Estimates for ideal, clean interfaces

LaRu2(100) covered by α-W(111)
functional: ML-estimated r²SCAN+rVV10
work of separation: 4.86 J/m²

P-6m2 WC(10-10) on Pa-3 PdSb2(100)
functional: ML-estimated r²SCAN+rVV10
work of separation: 1.82 J/m²

Mg2Ge(110) covered by CoSi(110)
functional: ML-estimated r²SCAN+rVV10
remark: this method failed a lab check: work of separation
work of separation: 2.16 J/m²

Ba(110) on top of Ga2O3(0001) (corundum structure)
functional: ML-estimated r²SCAN+rVV10
remark: this method failed a lab check: a work of adhesion's change between two substrates
work of separation: 2.21 J/m²

Ti3AlC(100) covered by Ta2Si(101)
functional: ML-estimated r²SCAN+rVV10
work of separation: 4.07 J/m²

YH2(111) covered by MoB(001)
functional: ML-estimated r²SCAN+rVV10
work of separation: 2.82 J/m²

ZrMo2(111) covered by Nb2GaC(0001)
functional: ML-estimated r²SCAN+rVV10
work of separation: 5.92 J/m²

P21/m TaSe3(10-1) on P6/mmm YSi2(11-20)
functional: ML-estimated r²SCAN+rVV10
work of separation: 0.55 J/m²

RbYS2(10-14) covered by SiTe2(10-10)
functional: ML-estimated r²SCAN+rVV10
remark: this method failed a lab check: work of separation
work of separation: 0.3 J/m²

Te2SO7(110) covered by AlB2(10-11)
functional: ML-estimated r²SCAN+rVV10
remark: this method failed a lab check: work of separation
work of separation: 1.12 J/m²

BaHI(001) covered by Ru(10-11)
functional: ML-estimated r²SCAN+rVV10
remark: this method failed a lab check: work of separation
work of separation: 0.9 J/m²

Fm-3m CaTe(100) on P63mc BeO(11-20)
functional: ML-estimated r²SCAN+rVV10
work of separation: 0.39 J/m²

Au(111) on top of ZrSi(210) (FeB structure)
functional: ML-estimated r²SCAN+rVV10
remark: this method has passed no lab check, and failed one on pairs that react
work of separation: 2.52 J/m²

Sb2Se3(100) covered by PaIr3(100)
functional: ML-estimated r²SCAN+rVV10
remark: this method failed a lab check: work of separation
work of separation: 2.71 J/m²

Fm-3m K2SiF6(110) on Fd-3m La2Zr2O7(110)
functional: ML-estimated r²SCAN+rVV10
work of separation: 0.45 J/m²

Ta(110) covered by YbSi2(11-21)
functional: ML-estimated r²SCAN+rVV10
work of separation: 3.7 J/m²

CdSnAs2(100) covered by SiC(100) [F-43m]
functional: ML-estimated r²SCAN+rVV10
work of separation: 3.33 J/m²

Y2Si2O7(110) covered by Os(10-10)
functional: ML-estimated r²SCAN+rVV10
remark: this method failed a lab check: work of separation
work of separation: 1.27 J/m²

hexagonal CuAlO2(10-10) covered by MnPt(001)
functional: ML-estimated r²SCAN+rVV10
remark: this method failed a lab check: work of separation
work of separation: 1.86 J/m²

Pd(001) on top of CaO(110) (rock salt structure)
functional: ML-estimated r²SCAN+rVV10
remark: this method failed a lab check: a work of adhesion's change between two substrates
work of separation: 1.7 J/m²

PtSe2(0001) covered by NdCd(100)
functional: ML-estimated r²SCAN+rVV10
work of separation: 2.42 J/m²

Pd2B(010) covered by Au(111)
functional: ML-estimated r²SCAN+rVV10
work of separation: 2.41 J/m²

ThCl4(001) covered by LaN(100)
functional: ML-estimated r²SCAN+rVV10
work of separation: 0.79 J/m²

LaLuO3(100) covered by Ni3Se2(11-20)
functional: ML-estimated r²SCAN+rVV10
remark: this method failed a lab check: work of separation
work of separation: 1.75 J/m²